Properties predicted by machine learning for real and hypothetical materials (not calculations)

C<sub>36</sub>H<sub>34</sub>P<sub>2</sub> (P-1) by ML-r2SCAN+rVV10 => cohesive energy of the solid 5.07 eV/atom
Ho<sub>5</sub>Pd<sub>2</sub>Al<sub>4</sub> (Pbam) by ML-r²SCAN => cohesive energy of the solid 4.69 eV/atom
KSbOF<sub>4</sub> (P4/m) by ML-r2SCAN+rVV10 => cohesive energy of the solid 4.01 eV/atom
GdHg<sub>7</sub>Mg<sub>8</sub>PSe<sub>8</sub>S<sub>7</sub> (Cm) by ML-r2SCAN+rVV10 => cohesive energy of the solid 3.16 eV/atom